Surrogate-model predictions

With ML-HSE, we obtain for the Mg_{Hf}–Si_{Zr} complex in ordered Hf0.5Zr0.5O2 (Pc) (long-range-ordered alloy) a pairing energy (Mg_{Hf}^{×} + Si_{Zr}^{×} -> (Mg_{Hf}-Si_{Zr})^{×}, positive = bound) of 1.3 eV.
With ML-estimated r²SCAN, we obtain for carbon diffusing interstitially in orthorhombic disilicon dinitride oxide (charge state -2) a migration barrier of 1.9 eV.
Calculations on I migration by the vacancy mechanism in Si3N4 (P63/m) (β-phase, on N's site, paired with a vacancy of N, charge +1) with ML-predicted HSE yield a migration barrier of 5.12 eV.
With ML-r²SCAN, we obtain for indium diffusing interstitially in zinc-blende ZnSe (charge state +3) a migration barrier of 1.19 eV.
With ML-estimated HSE, we obtain for the Al_{Ga}–Si_{N} complex in alpha-gallium nitride a pairing energy (p-type limit, EF = Ev, positive = bound) of 0.46 eV.
With ML-HSE, we obtain for hydrogen diffusing interstitially in bixbyite indium oxide (charge state -1) a migration barrier of 1.44 eV.
With ML-HSE, we obtain for vacancy-mediated barium diffusion on the carbon sublattice in 4H-silicon carbide (charge state -2) a migration barrier of 4.39 eV.
With ML-HSE, we obtain for the Mg_{Al}–Fe_{i} complex in wurtzite aluminum nitride (P63mc) a pairing energy (Mg_{Al}′ + Fe_{i}^{••} -> (Mg_{Al}-Fe_{i})^{•}, positive = bound) of 1.54 eV.
With ML-r²SCAN, we obtain for vacancy-mediated chlorine diffusion on the oxygen sublattice in bixbyite yttrium oxide (charge state +3) a migration barrier of 1.78 eV.
Calculations on the La_{Hf}–Lu_{Hf} complex in ferroelectric orthorhombic hafnium oxide with ML-HSE yield a pairing energy (La_{Hf}′ + Lu_{Hf}′ -> (La_{Hf}-Lu_{Hf})′′, positive = bound) of -0.13 eV.
With ML-predicted HSE, we obtain for Ag on Ge's site next to C on Ge's site in alpha-quartz GeO2 (P3121) a pairing energy (Ag_{Ge}^{×} + C_{Ge}^{×} -> (Ag_{Ge}-C_{Ge})^{×}, positive = bound) of 1.31 eV.
With estimated HSE, we obtain for N migration by the interstitial mechanism in ZnO (P63mc) (wurtzite, charge +3) a migration barrier of 1.43 eV.
With surrogate HSE, we obtain for the Al_{Sc}–Zn_{Sc} complex in cubic scandium oxide a pairing energy (Al_{Sc}^{×} + Zn_{Sc}′′′ -> (Al_{Sc}-Zn_{Sc})′′′, positive = bound) of 0.4 eV.
With ML-HSE, we obtain for the Mg_{C}–Na_{i} complex in diamond (carbon) (remark: shallow levels aren't counted) a (-1/0) level's depth below the conduction band minimum of 3.06 eV.
Calculations on the Ni_{Zn}–Be_{i} complex in zinc telluride (ZnTe) (F-43m) with ML-estimated HSE yield a pairing energy (Ni_{Zn}^{×} + Be_{i}^{••} -> (Ni_{Zn}-Be_{i})^{••}, positive = bound) of 0.22 eV.
Calculations on the Ta_{Al}–Na_{i} complex in corundum (alumina) with ML-HSE (remark: shallow levels aren't counted) yield a (-2/-1) level's depth below the conduction band minimum of 0.51 eV.
Calculations on the Cu_{i}–Ni_{i} complex in cubic boron arsenide with ML-estimated HSE (remark: shallow levels aren't counted) yield a (-1/+1) level's depth below the conduction band minimum of 0.2 eV.
With ML-HSE, we obtain for the Al_{Zn}–Lu_{Zn} complex in zinc-blende ZnS a pairing energy (Al_{Zn}^{•} + Lu_{Zn}′ -> (Al_{Zn}-Lu_{Zn})^{×}, positive = bound) of 0.58 eV.
Calculations on the Nb_{Ga}–V_{O} complex in beta-gallium oxide with ML-predicted HSE yield a pairing energy (Nb_{Ga}^{×} + V_{O}^{×} -> (Nb_{Ga}-V_{O})^{×}, positive = bound) of 0.18 eV.
Calculations on the La_{B}–F_{i} complex in cubic boron nitride with surrogate HSE (remark: shallow levels aren't counted) yield a (+1/+2) level relative to the valence band maximum of 0.07 eV.
With ML-predicted r²SCAN, we obtain for Cl migration by the vacancy mechanism in ZrO2 (P42/nmc) (tetragonal, on O's site, paired with a vacancy of O, charge +3) a migration barrier of 1.44 eV.
Calculations on the Ge_{La}–Nb_{La} complex in A-type lanthanum oxide with ML-predicted HSE (remark: shallow levels aren't counted) yield a (-1/0) level relative to the valence band maximum of 3.99 eV.
Calculations on the V_{Ti}–Cr_{i} complex in anatase (titanium dioxide) with ML-HSE yield a pairing energy (V_{Ti}′′′′ + Cr_{i}^{•} -> (V_{Ti}-Cr_{i})′′′, positive = bound) of 1.58 eV.
Calculations on the C_{Be}–Fe_{i} complex in wurtzite beryllium oxide (P63mc) with estimated HSE yield a pairing energy (C_{Be}′ + Fe_{i}^{×} -> (C_{Be}-Fe_{i})′, positive = bound) of 3.62 eV.